the Mo₂MnIn(111) surface [Fm3̄m, #225] was studied in ML-r²SCAN, where its specific surface energy equals 1.90 J/m^2.
Within ML-r2SCAN with HSE06 band edges, a S-on-N substitution in Hf(CN₂)₂ (hafnium carbodiimide) [R3̄, #148] (remark: further charges may be stable) is found to have an E(+/0) - E_VBM of 2.68 eV.
Within ML-r2SCAN+rVV10, amorphous Ge21Se42Te37 (remark: a learned potential made the glass) is found to have a tensile modulus of 16.3 GPa.
Within ML-DD-RSH-CAM with spin-orbit coupling, SbO₂F [Ima2, #46] is found to have a predicted VBM–CBM gap of 4.84 eV.
Within an ML model of a dielectric-dependent hybrid + spin-orbit coupling, the SrₓPb₁₋ₓTiO₃ (x = 0.5)/KNbO₃ heterojunction, (001) orientation, at the in-plane lattice constant of KTa₀.₂₅Nb₀.₇₅O₃ (remark: this method failed a lab check) is found to have a conduction band offset Ec(second layer) − Ec(first layer) of -0.59 eV.
amorphous Hf–Sn–O (18 at.% Hf, 15.3 at.% Sn and 66.7 at.% O) was studied in ML-r²SCAN (remark: a learned potential made the glass), where its low-frequency dielectric constant equals 16.7.
Within an ML model of a dielectric-dependent hybrid + spin-orbit coupling, the NaₓAg₁₋ₓNbO₃ (x = 0.5)/SrZrₓTi₁₋ₓO₃ (x = 0.25) heterojunction, (001) orientation, at the in-plane lattice constant of PbHfO₃ (remark: this method failed a lab check) is found to have a valence band offset Ev(first layer) − Ev(second layer) of 0.47 eV.
Within ML-r2SCAN+rVV10, the Si₃N₄(101̄0) (β-silicon nitride structure)–Sn(100) interface (remark: this method failed a lab check) is found to have a work of separation (WoS) of 1.37 J/m^2.
Na₂InTi(PO₄)₃ [Cc, #9] was studied in ML-r²SCAN, where its lattice contribution to the thermal conductivity at 300 K (directional average, single isotope per element, r2SCAN + BTE) equals 1.22 W/m·K.
Within ML-r2SCAN+rVV10, the BiTlS₃(001) surface [Pnma, #62] is found to have an E_vac − E_VBM of 5.83 eV.
In2BaTa6Cl18 [R-3] was studied in ML-r²SCAN, where its effective hole mass equals 4.5 m_0.
Within ML-r2SCAN with HSE06 band edges, N on Sb's site in TbPtSb [F-43m] (in the growth that favours it most) (remark: further charges may be stable) is found to have a formation energy (EF = Eg/2) of 4.24 eV.
Within ML-r2SCAN+rVV10, Zn₂V₂O₇(110) on a CuCrO₂(11̄02) substrate (remark: this method failed a lab check) is found to have a work of interfacial separation of 1.40 J/m^2.
CoRuRh₂ [R3̄m, #166] was studied in ML-PBEsol, where its modulus of rigidity equals 161 GPa.
Mg₃Cu₁₈Ge₂P₄Au₉ [I4₁/amd, #141] was studied in ML-r²SCAN, where its formation enthalpy equals -0.14 eV atom⁻¹.
an Os(0001) contact to 1L-SnSe₂ was studied in ML-r2SCAN+rVV10 with HSE06 band edges (remark: this method failed a lab check), where its barrier height ΦBn equals 0.32 eV.
Mo(100) on a MoSi₂(110) substrate was studied in ML-r2SCAN+rVV10 (remark: this method failed a lab check), where its work of interfacial separation equals 5.01 J/m^2.
Within ML-r2SCAN+U, Cu(NO₃)₂ (copper(II) nitrate) [P1̄, #2] is found to have a modulus of rigidity of 10.7 GPa.
AgBa₃CeMgCd₄P₇ [R3m, #160] was studied in ML-r²SCAN, where its ion-clamped dielectric constant (r²SCAN) equals 11.6.
The (100) surface of Nd3YPt4S14 [Fd-3m] (from the bulk band edges) was studied in ML-HSE06 (remark: 4f levels left out), where its E_vac − E_VBM equals 5.76 eV.
Within ML-r2SCAN with hybrid band edges, a film of a-Sr₀.₈In₀.₂O₁.₈ on 4H-SiC (remark: a learned potential made the glass; this method failed a lab check) is found to have an electron barrier height of -0.83 eV.
Within ML-r²SCAN, Y₂ScCu₄Ge₂Si₂ [Immm, #71] is found to have a modulus of rigidity of 81 GPa.
amorphous Ti–Zr–Nb–O (15.2 at.% Ti, 15.5 at.% Zr, 2.3 at.% Nb and 67.1 at.% O) was studied in ML-r²SCAN (remark: a learned potential made the glass), where its low-frequency dielectric constant equals 26.6.
a Pd(111) contact to 1L-α-In₂Se₃ (tetrahedral In down) was studied in ML-r2SCAN+rVV10 with HSE06 band edges (remark: this method failed a lab check), where its barrier height ΦBn equals 0.61 eV.